Compound, Symmetry, Method, Effective mass of electrons [m_0]
CuSe4O2I2, "P-1, no. 2", ML-r²SCAN+rVV10, 5
Rb4NbCu2AuO7, C2, ML-r²SCAN+U, 1.9
C19H17NO3, "P-1, no. 2", ML-r²SCAN+rVV10, 8
ErCd3PtPb9F31, "I41md, no. 109", ML-r²SCAN, 8
SmZn3P3, "P63/mmc, no. 194", ML-r²SCAN+rVV10, 0.4
Cd3BaSn4O12, "P321, no. 150", ML-r²SCAN, 0.22
Ga4Hf3Ge2O16, "C2/m, no. 12", ML-r²SCAN+U, 0.4
C12H32Er2O22, P-1, ML-r²SCAN+rVV10, 8
BaCe2MgTe5, "I4/mcm, no. 140", ML-r²SCAN, 2.5
ordered K0.5Na0.5RhBr4, "R-3, no. 148", ML-r²SCAN+rVV10, 3
SrNbSbO6, "P-31c, no. 163", ML-r²SCAN, 1.0
Ba3InCrO6, P63mc, ML-r²SCAN+U, 0.6
BaSrPI, "R-3m, no. 166", ML-r²SCAN+rVV10, 0.5
LuZrO3F, "Cm, no. 8", ML-r²SCAN, 2.0
NaLi2Ge3, "P21/c, no. 14", ML-r²SCAN, 0.3
K3Rb2Na4Li3H12, "P1, no. 1", ML-r²SCAN, 0.7
In4GaAgSnSe9, "P-1, no. 2", ML-r²SCAN+rVV10, 0.4
ordered Sr0.2Ca0.8Se, "C2/m, no. 12", ML-r²SCAN+rVV10, 0.4
H23C27N3O7, "Amm2, no. 38", ML-r²SCAN+rVV10, 8
Na3Ba2NpSe6, "C2/m, no. 12", ML-r²SCAN+rVV10, 5
C4H16Bi2O2Se7Sb2, "C2/c, no. 15", ML-r²SCAN+rVV10, 0.9
K3TaO4, Ibca, ML-r²SCAN+rVV10, 0.6
ZnAu2F12, "P-1, no. 2", ML-r²SCAN, 4
Cs3K2SnP3, "P1, no. 1", "ML-HSE06 with spin-orbit coupling where it matters, over all directions", 0.4